Predictions of a model fitted to DFT for real and hypothetical materials (not calculations).

ML-r2SCAN+rVV10 run on trigonal MoFSe (space group P-3m1) finished: effective mass of electrons = 1.0 m0
ML-HSE06 hybrid DFT run on monoclinic Ce(TeO3)2 (space group P21/c) finished: estimated bandgap energy = 2.9 eV